These calculated values have been blurred a little, so none is exact

compound & symmetry & case & theory & remark & result \\
\hline
zinc-blende GaAs & F-43m & Ga on As's site next to Si on As's site & approximate HSE06 & - & binding energy (positive if they attract) (Ga_As(0) + Si_As(-1) → Ga_As–Si_As(-1)) 0.56 eV \\
Hf0.5Zr0.5O2 in hafnia's polar orthorhombic form, with Hf and Zr in alternate (001) planes & - & C on O's site & approximate HSE06 & the host may rearrange around C_O(+4) & ε(+4/+3) above the valence band maximum 2.42 eV \\
HfO2 & P21/c & 0 state of O-site S with an adjacent O vacancy, monoclinic & approximate HSE06 & - & migration energy (within the (1 0 0) plane) 3.19 eV \\
C-type Sc2O3 & - & Al on Sc's site next to F on O's site & approximate HSE06 & - & binding energy for E_F pinned at the host's own trapped hole's level -0.24 eV \\
β-Si3N4 & P63/m & B_Si-V_N complex & approximate HSE06 & - & association energy for B_Si(-1) + v_N(+3) → B_Si–v_N(+2) 3.98 eV \\
h-BN & P63/mmc & complex of substitutional beryllium on the boron sublattice and magnesium substituting for boron & approximate HSE06 & Be_B–Mg_B(-1) has rearranged away from the named sites; Be_B–Mg_B(-2) has rearranged away from the named sites & transition level below conduction band (-1/-2) 3.24 eV \\
diamond cubic Si & Fd-3m & Se on the Si site next to interstitial F & approximate HSE06 & - & binding energy of the complex formed via Se_Si(0) + F_i(+1) → Se_Si–F_i(+1) 1.82 eV \\
monoclinic ZrO2 & - & Ca on Zr's site next to Ti on Zr's site & approximate HSE06 & the host may rearrange around Ca_Zr–Ti_Zr(0); the host may rearrange around Ca_Zr(0) & binding energy of the 0 complex 0.09 eV \\
4H-SiC & - & single As atom replacing Si next to Be on the Si sublattice & approximate HSE06 & at or just beyond a band edge in HSE06 & position of the +1/0 level above the VBM -0.27 eV \\
wurtzite GaN & P63mc & Ge substituting for Ga next to a vacancy on the Ga site & approximate HSE06 & - & fixed-charge binding energy (q = +1) -0.1 eV \\
crystalline InGaZnO4, with Ga and Zn ordered in rows & - & Sn atom occupying an In site next to interstitial O & approximate HSE06 & - & energy gain upon Sn_In(+1) + O_i(0) → Sn_In–O_i(+1) 0.04 eV \\
rock-salt MgO & - & vacancy of O next to interstitial H & approximate HSE06 & the atom fills the vacancy & pair binding energy (v_O(0) + H_i(+1) → v_O–H_i(+1)) 3.33 eV \\
zinc-blende BAs & - & Be at a site normally held by B next to the V_As defect & approximate HSE06 & Be_B–v_As(-1) can rearrange into a lower defect; Be_B–v_As can rearrange into a lower defect; v_As(0) can rearrange into a lower defect & stabilization energy of the pair in Be_B(-1) + v_As(0) → Be_B–v_As(-1) 1.23 eV \\
α-quartz SiO2 & - & interstitial O next to interstitial O & approximate HSE06 & - & binding energy (positive if they attract) (O_i(-1) + O_i(0) → O_i–O_i(-1)) 2.24 eV \\
TiC & Fm-3m & vacancy-mediated Ag diffusion, rock-salt, on Ti's site, paired with a vacancy of Ti & approximate r2SCAN & The search reached its limit of time before it had tried every likely hop, so a lower path is likelier than usual; The C atoms round a vacancy of Ti can bond to each other in many ways, of which a search meets only some & energy barrier for diffusion (excluding formation) (in all three dimensions) 5.79 eV \\
cubic AlAs & - & Be_Al substitution next to a C atom occupying an As site & approximate HSE06 & - & -1/-2 level below the conduction band minimum 1.25 eV \\
Y2O3 & Ia-3 & Cu migration by the interstitial mechanism, bixbyite, charge +1 & approximate r2SCAN & The test that the top is a first-order saddle didn't settle & rate-limiting migration barrier (in all three dimensions) 1.14 eV \\
TiO2 & I41/amd & vacancy-mediated Sr diffusion, anatase, on Ti's site, paired with a vacancy of Ti, charge -6 & approximate r2SCAN & The guest and the vacancy have formal charges of one sign, so they may repel, and be kept together only by the definition & migration energy (along [1 0 0]) 2.54 eV \\
wurtzite ZnO & - & Li substituting for Zn beside Ag in place of one Zn atom & approximate HSE06 & Li_Zn probably holds its hole too weakly here & binding energy (attraction positive) for Ag_Zn(0) + Li_Zn(-1) → Ag_Zn–Li_Zn(-1) 0.01 eV \\
zinc-blende ZnSe & - & Zr on interstitial sites with charge +1, unpaired electrons: 3 & approximate HSE06 & The search reached its limit of time before it had tried every likely hop, so a lower path is likelier than usual; If the spin changes on the way, to 1 unpaired electrons, the barrier in r2SCAN could be as low as 0.78 eV & long-range migration barrier (in all three dimensions) 1.83 eV \\
Cu2O & Pn-3m & nearest-neighbour configuration of the O vacancy and Na occupying one Cu site & approximate HSE06 & - & E_B (neutral) -0.7 eV \\
wurtzite AlN & P63mc & Mn in place of one Al atom & approximate HSE06 & - & energy of the +2/+1 transition above the valence band top 0.66 eV \\
diamond & - & C monovacancy and the N-on-C substitution side by side & approximate HSE06 & - & defect-pair binding energy for N_C(0) + v_C(-1) → N_C–v_C(-1) 4.29 eV \\
tetragonal SnO & - & Y_Sn-H_i complex & approximate HSE06 & - & binding energy of the complex formed via Y_Sn(+1) + H_i(+1) + 2 e⁻ → Y_Sn–H_i(0) 1.61 eV \\